{"compound": "SiGe (Ge fraction 0.65625)–SiGe (Ge fraction 0.34375) heterointerface, strained to Si0.5625Ge0.4375 (001)", "method": "ML-HSE06 + spin-orbit coupling", "remark": "this method failed a lab check", "band offset VBM(Si0.34375Ge0.65625) − VBM(Si0.65625Ge0.34375) [eV]": 0.29}
{"compound": "Pd6Ni3CoAl18Ta", "space_group": "C2", "method": "ML-DFT-r2SCAN", "electron-phonon resistivity at 300 K [micro-ohm cm]": 15.4}